Estimated by a model fitted to DFT

Compound & Method & Remark & W$_{sep}$ [J/m²] \\
\hline
Pm-3m YPt3(111) on P4/mmm Sr2Nb5O9(001) & ML-estimated r2SCAN+rVV10 & - & 1.82 \\
Fm-3m Rh$_{2}$P(110)/I-4 Zr$_{3}$Te(100) & ML-estimated r2SCAN+rVV10 & - & 3.14 \\
Pmmn Ag3Sn(021) on P63/mmc AgAlO2(11-20) & ML-estimated r2SCAN+rVV10 & this method failed a lab check: work of separation & 1 \\
Pm-3m ZrIr3(100) on Fm-3m CaTe(100) & ML-estimated r2SCAN+rVV10 & this method failed a lab check: work of separation & 2.02 \\
I4/mmm ZrAl$_{3}$(001)/Im-3m Li(100) & ML-estimated r2SCAN+rVV10 & - & 1.91 \\
P6/mmm VB$_{2}$(10-11)/P-62m SrP(10-10) & ML-estimated r2SCAN+rVV10 & this method failed a lab check: work of separation & 2.08 \\
Fd-3m YRh$_{2}$(110)/Pm-3m PrHg(110) & ML-estimated r2SCAN+rVV10 & - & 3.1 \\
P6/mmm FeSn(20-21)/Pbam Ru$_{5}$Si$_{3}$(010) & ML-estimated r2SCAN+rVV10 & - & 2.79 \\
Au(111)/C-terminated Ti$_{3}$AlC(001) interface & ML-estimated r2SCAN+rVV10 & this method has passed no lab check, and failed one on pairs that react & 2.57 \\
Cmc21 MoP2(021) on Fm-3m PtIn2(111) & ML-estimated r2SCAN+rVV10 & - & 1.66 \\
I4$_{1}$/amd Sn(100)/P6$_{3}$/mmc YCuO$_{2}$(11-20) & ML-estimated r2SCAN+rVV10 & this method failed a lab check: work of separation & 0.79 \\
Fm-3m AcH2(111) on P-3m1 Ni2In3(0001) & ML-estimated r2SCAN+rVV10 & - & 2.14 \\